Values estimated by a neural network for possibly hypothetical materials (not simulated directly).

| Crystal | Space group | Method | Product of electrical resistivity ρ and carrier mean free path λ [×10⁻¹⁶ Ω m²] |
|---|---|---|---|
| HfGa2Nb3 | C2/c | ML-r2SCAN | 19.1 |